Predictions of a model fitted to DFT for known or invented materials

| compound | space group | system | functional | E_f [eV] |
|---|---|---|---|---|
| Zr7TiMn2N8 | P-3m1, #164 | neutral vacancy on the nitrogen sublattice, in the nitrogen-rich limit | ML-r2SCAN | 2.70 |
| La3Ir3Ga8 | Immm, #71 | neutral vacancy on the gallium sublattice, in the gallium-rich limit | ML-r2SCAN | 1.40 |
| trirutile-type Al2TeO6 | - | neutral vacancy on the oxygen sublattice, in the oxygen-rich limit | ML-r2SCAN | 3.32 |
| BaCoSi | Pnma, #62 | neutral vacancy on the barium sublattice, in the barium-rich limit | ML-r2SCAN | 2.00 |
| La2MgInN | P4/mmm, #123 | neutral vacancy on the nitrogen sublattice, in the nitrogen-rich limit | ML-r2SCAN | 3.29 |
| Y2ZrAl | Fm-3m, #225 | neutral vacancy on the yttrium sublattice, in the yttrium-rich limit | ML-r2SCAN | 1.60 |
| Cu3GaTe4 | I-42m, #121 | neutral vacancy on the copper sublattice, in the copper-rich limit | ML-r2SCAN | 0.91 |
| Ba3As4 | Fdd2, #43 | neutral vacancy on the arsenic sublattice, in the arsenic-rich limit | ML-r2SCAN+rVV10 | 1.52 |
| NiSc7Cl12 | R-3, #148 | neutral vacancy on the scandium sublattice, in the scandium-rich limit | ML-r2SCAN+rVV10 | 1.54 |
| Cs2AgP | Cmcm, #63 | neutral vacancy on the silver sublattice, in the silver-rich limit | ML-r2SCAN+rVV10 | 1.35 |
| SrCdZn2O4 | I-42m, #121 | neutral vacancy on the cadmium sublattice, in the cadmium-rich limit | ML-r2SCAN | 4.83 |
| Co3In2Se6 | R3, #146 | neutral vacancy on the selenium sublattice, in the selenium-rich limit | ML-r2SCAN | 2.28 |
| CaY2GaN | P4/mmm, #123 | neutral vacancy on the nitrogen sublattice, in the nitrogen-rich limit | ML-r2SCAN | 4.30 |
| BaAg2Te2 | Pnma, #62 | neutral vacancy on the silver sublattice, in the silver-rich limit | ML-r2SCAN+rVV10 | 0.26 |
| Ca2Pd4ZnSn3 | P-4m2, #115 | neutral vacancy on the zinc sublattice, in the zinc-rich limit | ML-r2SCAN | 1.15 |
| Sc3Zr2Ga9 | Immm, #71 | neutral vacancy on the zirconium sublattice, in the zirconium-rich limit | ML-r2SCAN | 2.43 |
| Ba2MgB6O12 | R-3, #148 | neutral vacancy on the magnesium sublattice, in the magnesium-rich limit | ML-r2SCAN | 11.00 |
| PdSnTe | Pbca, #61 | neutral vacancy on the palladium sublattice, in the palladium-rich limit | ML-r2SCAN | 2.13 |
| CaMnAsF | P4/nmm, #129 | neutral vacancy on the manganese sublattice, in the manganese-rich limit | ML-r2SCAN | 1.99 |
| LaNiCr | I41md, #109 | neutral vacancy on the lanthanum sublattice, in the lanthanum-rich limit | ML-r2SCAN | 2.99 |
| MgGeO3 | Pnma, #62 | neutral vacancy on the magnesium sublattice, in the magnesium-rich limit | ML-r2SCAN | 9.26 |
| HfNbN2 | R-3m, #166 | neutral vacancy on the nitrogen sublattice, in the nitrogen-rich limit | ML-r2SCAN+rVV10 | 2.49 |
| Li2MgSiS4 | Pmn21, #31 | neutral vacancy on the sulfur sublattice, in the sulfur-rich limit | ML-r2SCAN | 3.48 |
| MgZrN2 | P3m1, #156 | neutral vacancy on the zirconium sublattice, in the zirconium-rich limit | ML-r2SCAN | 11.06 |